C in P63/mmc, No. 194, dilute Sb dopant; ML-r2SCAN+rVV10; heat of solution from its element: 7.29 eV
amorphous scandium yttrium silicon oxide (Sc0.46Y0.3Si0.24O1.62); ML-r2SCAN meta-GGA (remark: a learned potential made the glass); formation energy: -3.47 eV/atom
FeCo3As4 in Pm, As and Co on each other's sites, charge: 0; ML-r2SCAN+rVV10; energy to exchange two nearby atoms: 3.38 eV
Bi2Pd14Rh7Pb in I-4, No. 82; ML-r2SCAN meta-GGA; bulk modulus: 177 GPa
Sr2WRe2O12 in P-1, (001) surface; ML-RPBE; adsorption energy of H by RPBE: 0.45 eV
monolayer SnS on Pb(111); ML-r2SCAN+rVV10 with HSE06 band edges (remark: this method failed a lab check); electron barrier: 0.77 eV
Cu7NiO8 in P4/mmm, Cu migration by the vacancy mechanism, charge: 2, path: the easiest; ML-r2SCAN+U on a learned potential's paths; migration barrier: 0.99 eV
Ga0.6Zr0.4O1.7/single-layer WSe2 gate stack; ML-r2SCAN with hybrid band edges (remark: a learned potential made the glass; this method failed a lab check); electron barrier: 0.43 eV
crystalline MgTa on a HfO2 substrate; ML-r2SCAN meta-GGA (remark: a learned potential made the glass); unrelaxed work of separation: 2.74 J/m²
Si1−xGex (x = 0.90625)/Si1−xGex (x = 0.03125) heterostructure on a (001) MgSe substrate; ML-HSE06 + SOC (remark: this method failed a lab check); electron barrier from the first layer into the second: -0.49 eV
SiO2/HfO2 (amorphous, oxide dipole layer with La/Be = 50/50); ML-r2SCAN meta-GGA (remark: a learned potential made the glass; this method failed a lab check; the HfO2 is largely crystalline); threshold shift: -0.360 V
V2O5/4H-SiC gate stack; ML-r2SCAN with hybrid band edges (remark: a learned potential made the glass; this method failed a lab check); electron barrier: -0.14 eV